These calculated values have been blurred a little, so none is exact

{"formula": "monoclinic HfO2", "case": "interstitially diffusing Li with charge +1", "xc": "approximate HSE06", "diffusion barrier (within the (1 0 0) plane) [eV]": 1.15}
{"formula": "θ-Al2O3", "case": "0 state of diffusing Pd interstitials", "xc": "approximate HSE06", "diffusion barrier (along [0 1 0]) [eV]": 0.55}
{"formula": "TiC", "sg": "Fm-3m", "case": "migration of interstitial He, rock-salt", "xc": "approximate r2SCAN", "rate-limiting migration barrier (in all three dimensions) [eV]": 0.57}
{"formula": "ZnSe", "sg": "F-43m", "case": "migration of interstitial magnesium, zinc-blende, charge +2", "xc": "approximate r2SCAN", "diffusion barrier (in all three dimensions) [eV]": 0.74}
{"formula": "bixbyite In2O3", "case": "La(i), q = +3", "xc": "approximate r2SCAN", "migration barrier (in all three dimensions) [eV]": 2.3}
{"formula": "cubic BN", "case": "O_N-V_N pair in charge state +2", "xc": "approximate r2SCAN", "remark": "The guest and the vacancy have formal charges of one sign, so they may repel, and be kept together only by the definition", "migration barrier (in all three dimensions) [eV]": 7.44}
{"formula": "Ge", "case": "interstitially diffusing Na in the +1 charge state, diamond-cubic", "xc": "approximate HSE06", "migration energy (in all three dimensions) [eV]": 1.03}
{"formula": "orthorhombic Si2N2O", "case": "Co interstitial with charge +1, unpaired electrons: 2", "xc": "approximate r2SCAN", "diffusion barrier (along [0 0 1]) [eV]": 0.45}
{"formula": "SiC", "sg": "F-43m", "case": "vacancy-mediated Se_Si (V_Si partner) [0], 3C, unpaired electrons: 2", "xc": "approximate r2SCAN", "remark": "In r2SCAN the search met a form with two or more host atoms on other elements' sites, 1.6 eV under the path's top", "activation energy for migration (in all three dimensions) [eV]": 5.04}
{"formula": "zinc-blende AlAs", "case": "Hf_i in the +1 charge state, unpaired electrons: 3", "xc": "approximate r2SCAN", "remark": "If the spin changes on the way, to 1 unpaired electrons, the barrier in r2SCAN could be as low as 1.39 eV", "rate-limiting migration barrier (in all three dimensions) [eV]": 1.9}
{"formula": "Si", "sg": "Fd-3m", "case": "O migration by the vacancy mechanism, diamond-cubic, on Si's site, paired with a vacancy of Si, charge -1, unpaired electrons: 1", "xc": "approximate HSE06", "remark": "The program warned of excitonic_instability at the lowest form or on the highest hop, so an electronic state may not be the lowest; In HSE06 the form with 3 unpaired electrons is 0.09 eV lower, and its own barrier is 2.28 eV", "migration barrier (in all three dimensions) [eV]": 1.71}
{"formula": "SiGe", "case": "H interstitial in the -1 charge state, ordered zinc-blende", "xc": "approximate r2SCAN", "activation energy for migration (in all three dimensions) [eV]": 0.73}
{"formula": "WSe2", "case": "Fe interstitial with charge +1, bulk 2H, unpaired electrons: 3", "xc": "approximate HSE06", "hopping barrier for long-range diffusion (within the (0 0 1) plane) [eV]": 0.26}
{"formula": "GeO2", "sg": "P3121", "case": "hafnium migration by the interstitial mechanism, α-quartz, charge +2", "xc": "approximate r2SCAN", "remark": "The program warned of excitonic_instability at the lowest form or on the highest hop, so an electronic state may not be the lowest; At the highest saddle the closed shell isn't the lowest electronic state", "hopping barrier for long-range diffusion (along [0 0 1]) [eV]": 2.3}
{"formula": "GaN", "sg": "P63mc", "case": "W in interstitial configuration [+2], wurtzite, unpaired electrons: 2", "xc": "approximate r2SCAN", "rate-limiting migration barrier (within the (0 0 1) plane) [eV]": 1.06}
{"formula": "CaF2", "case": "Sn(i) [+2], fluorite-type", "xc": "approximate HSE06", "remark": "r2SCAN's barrier changed by -0.37 eV from the smaller supercell to the larger, so it may not be converged in the cell's size", "rate-limiting migration barrier (in all three dimensions) [eV]": 3.06}